crystal; space group; theory; result
In2SiSe(110) surface; I-42d; ML-r2SCAN+rVV10; surface formation energy 0.7 J m-2
Fe8Ti3O18(21-30) surface; P3; ML-r2SCAN+U+rVV10; IP 6.5 eV
Ba3Zn2Ge3; Cmcm; ML-DFT (PBEsol); G 26 GPa
Sr6Cu4IrPt4; I-43m; ML-DFT (r2SCAN); ω_p 2.3 eV